- hexagonal NaZr3Sb5 (space group P6/mmm): ML-r²SCAN+rVV10 density of states at the Fermi level with spin-orbit coupling 0.401 per eV per atom
- monoclinic Sc3ZrZn2 (space group C2/m): ML-r2SCAN density of states at the Fermi level with spin-orbit coupling 0.85 per eV per atom
- Zr4Be6GaCo3 (space group Ibam): ML-r2SCAN density of states at the Fermi level with spin-orbit coupling 0.559 per eV per atom
- tetragonal Ca8Bi5As (space group I-4): ML-r²SCAN+rVV10 density of states at the Fermi level with spin-orbit coupling 0.577 per eV per atom
- tetragonal Sr2CaRh4As3 (space group P-4m2): ML-r2SCAN density of states at the Fermi level with spin-orbit coupling 0.439 per eV per atom
- monoclinic Y6InSn2Te3 (space group C2/m): ML-r²SCAN+rVV10 density of states at the Fermi level with spin-orbit coupling 0.320 per eV per atom
- cubic Ba2NiOZn6 (space group Fm-3m): ML-r2SCAN density of states at the Fermi level with spin-orbit coupling 0.301 per eV per atom
- tetragonal GdPo2 (space group P4/nmm): ML-r²SCAN+rVV10 density of states at the Fermi level with spin-orbit coupling 0.241 per eV per atom